BiLaOTa (P4/nmm)
functional: ML-HSE06
predicted band gap: 0.0 eV

As2OPt2 (Cm)
functional: ML-HSE06
predicted band gap: 0.0 eV

ordered K2Ba8Te4.5Se4.5 (Pmmn)
functional: ML-G0W0 with spin-orbit coupling
predicted band gap: 2.9 eV

S6Sb2Zn (P42/mnm)
functional: ML-HSE06
predicted band gap: 0.6 eV

DyRh3O6 (Cmmm)
functional: ML-HSE06
remark: 4f levels left out
predicted band gap: 0.1 eV

Y2(PO4)(OH)·3H2O (P21/c)
functional: ML-HSE06
predicted band gap: 7.1 eV

Bi2Zn2Sb4Si4Se3O4 (P-3m1)
functional: ML-HSE06
predicted band gap: 0.6 eV

Ca2K3PaS6 (P4/ncc)
functional: ML-HSE06
predicted band gap: 3.2 eV